ML-r2SCAN gives WSnAl₄ (space group P6₃22, hexagonal) an unscreened free-electron (Drude) plasma energy of 3.3 eV.
ML-r2SCAN gives ScRhPtP (space group F-43m, cubic) an unscreened free-electron (Drude) plasma energy of 4.1 eV.
ML-r2SCAN predicts that CuAu₅ (space group P4/mmm, tetragonal) has an unscreened free-electron (Drude) plasma energy of 8.5 eV.
ML-r2SCAN predicts that Ba2Sr4Ca21Ir3 (space group P42/mmc) has an unscreened free-electron (Drude) plasma energy of 2.1 eV.